{"formula": "LaCu3Ge6Pt9Au2", "sg": "C2/m", "xc": "ML-r2SCAN", "bulk modulus [GPa]": 162}
{"formula": "Nb2Cs5Si4F9", "sg": "Immm", "case": "at 300 K", "xc": "ML-r2SCAN+rVV10", "isotopically pure lattice thermal conductivity [W/(m K)]": 1.48}
{"formula": "Y6In4Bi3Sb3", "sg": "Cmcm", "xc": "ML-r2SCAN+rVV10", "estimated band gap [eV]": 0.00}
{"formula": "cubic Ti3AlN(110)/orthorhombic Cu2ZnSiS4(010) contact", "xc": "ML-r2SCAN+rVV10 with HSE06 band edges", "remark": "this method failed a lab check", "electron barrier [eV]": 1.39}
{"formula": "CuGa2Al3Mn3Se6S5", "sg": "P1", "case": "N_S, in the growth that favours it most", "xc": "ML-r2SCAN with HSE06 band edges", "remark": "further charges may be stable", "formation energy with Fermi level in mid gap [eV]": 1.95}
{"formula": "Ti2Y5B7", "sg": "R3", "xc": "ML-r2SCAN", "formation energy [eV per atom]": -0.54}
{"formula": "Pd3Rb2Se4", "sg": "Fmmm", "case": "neutral Vac_Se, Se-rich", "xc": "ML-r2SCAN", "formation energy [eV]": 2.19}
{"formula": "Fm-3m TaN(100) on I41/amd Mg2NF(101)", "xc": "ML-r2SCAN+rVV10 with HSE06 band edges", "remark": "this method failed a lab check", "electron barrier [eV]": 1.00}
{"formula": "magnesium germanium nitride", "sg": "P-4m2", "case": "temperature: 300", "xc": "ML-r2SCAN", "mean lattice thermal conductivity with one isotope of each element at 300 K by the Boltzmann equation in r2SCAN [W/(m K)]": 118}
{"formula": "amorphous SiO2/HfO2 with an oxide layer of 75% Sm and 25% Tm", "xc": "ML-r2SCAN", "remark": "a learned potential made the glass; this method failed a lab check; the HfO2 is largely crystalline", "threshold shift [V]": -0.435}
{"formula": "Zr2ON2", "sg": "C2/m", "case": "C_N", "xc": "an ML model of the study of a defect (r2SCAN, against HSE06's band edges)", "remark": "further charges may be stable", "defect's formation energy in mid-gap, under the growth that favours it [eV]": 2.53}
{"formula": "NiV2O6·4H2O(100) surface", "sg": "C2/c", "case": "from the bulk band edges", "xc": "ML-r2SCAN+U", "ionization potential [eV]": 7.09}
{"formula": "Zn3GeV2O9", "sg": "P-3m1", "xc": "ML-r2SCAN", "formation energy [eV per atom]": -1.99}
{"formula": "GaZnV", "sg": "P4/nmm", "xc": "ML-r2SCAN", "estimated band gap [eV]": 0.00}
{"formula": "P-3m1 PtSe2(0001) on R-3m TlBiS2(0001)", "xc": "ML-r2SCAN+rVV10 with HSE06 band edges", "remark": "this method failed a lab check", "electron barrier [eV]": 0.38}
{"formula": "CaHfO3/LaAl0.5Ga0.5O3 heterostructure, (001) orientation, at the in-plane lattice constant of KTaO3", "xc": "an ML model of a dielectric-dependent hybrid + spin-orbit coupling", "remark": "this method failed a lab check", "hole barrier from the first layer into the second [eV]": -0.51}